Output of a DFT surrogate for materials that may not exist.

ML-r2SCAN run on Bi2GeO5 in C2/c, #15, Ge_Bi + Bi_Ge antisite pair, charge: 0 finished: antisite pair formation energy (nearby sites) = 2.8 eV
ML-r2SCAN run on ZrGe2 on CdZnTe2(110) finished: γ_int = 0.6 J m-2
ML-r2SCANh run on MgS4Zn3 in I-42m, #121, neutral missing S atom, S-rich finished: formation enthalpy = 4.2 eV
ML-r2SCAN run on Au4Er in I4/m, #87 finished: plasma energy ħω_p = 5.1 eV
ML-r2SCAN run on Ca6Co2La3Ru in Cmcm, #63, neutral missing La atom, La-rich finished: formation enthalpy = 1.9 eV
ML-r2SCAN and r2SCAN+rVV10 run on Ca4O3Te in P2/c, #13 finished: electronic contribution to the dielectric constant = 4.4
ML-r2SCAN run on Ca2PdZn6 in P-3m1, #164, (0001) surface finished: work function Φ = 3.0 eV
ML-HSE06 run on BiGe23O48 in C2, #5 finished: predicted VBM–CBM gap = 1.6 eV
ML-r2SCAN with HSE06's shift run on Ag58Ge26Sb10Se6 glass (at.%) (remark: a learned potential made the glass; this method failed a lab check) finished: predicted E_g (Tauc) = 1.0 eV
an ML model of the study of adsorption in HSE06+D4 (starting from r2SCAN+rVV10's structures) run on B2VZr in Amm2, #38, (001) surface finished: HSE06+D4 adsorption energy of oxygen = -2.7 eV
ML-r2SCAN+rVV10 run on Cs28FrH39K10 in Pccn, #56 finished: m_h = 1.3 mₑ
ML-r2SCAN+rVV10 run on AlI6Sb in C2/m, #12 finished: G-modulus = 5 GPa
ML-r2SCAN run on LaLuSc2O6 in Pmc21 finished: formation energy = -3.8 eV per atom
ML-r2SCAN run on interface between Cr and GaP(001) finished: γ_int = 1.2 J m-2
ML-r2SCAN run on Cu18Sn5P12Pd3Pt2 in Fmm2 finished: predicted VBM–CBM gap = 0.0 eV
ML-r2SCAN run on Sc3O2F5 in Pnma (remark: without LO-TO splitting) finished: highest optical phonon frequency at Γ = 672 1/cm
ML-r2SCAN+rVV10 run on SiC(110) [F-43m] covered by tetragonal Hf2Ge(101) (remark: this method failed a lab check) finished: interface separation energy = 3.3 J m-2
ML-r2SCAN with HSE06 band edges run on scheelite-type F4SrZn, La atom occupying a Sr lattice site (remark: further charges may be stable) finished: transition level ε(+/0) measured from the VBM = 6.8 eV
ML-r2SCAN run on Cu6Ge2LaMo3Sr2 in P3m1, #156 finished: formation energy = -0.1 eV per atom
ML-r2SCAN+rVV10 with HSE06 band edges run on tetragonal BaO2(001)/cubic Si(100), lattice match 4 finished: ΔE_v (BaO2 relative to Si) = -0.8 eV
ML-r2SCAN run on amorphous P57Ni23Zr20 (remark: a learned potential made the glass; the modulus is about 15% above a fully relaxed glass's) finished: modulus of elasticity = 115 GPa
ML-r2SCAN run on Cu2ZnIn2S5 in Cm finished: average LTC at room temperature excluding isotope scattering, from r2SCAN Boltzmann transport calculations = 8 W/m-K
ML-HSE06+SOC run on Si0.96875Ge0.03125/Si heterostructure, coherently strained to (001)-oriented Ge (remark: this method failed a lab check) finished: ΔE_v (Si0.96875Ge0.03125 relative to Si) = 0.0 eV
ML-r2SCAN+rVV10 run on (TiO2)0.832(SnO2)0.116(Ga2O3)0.053 glass (remark: a learned potential made the glass) finished: mass per unit volume = 4.4 g/cm^3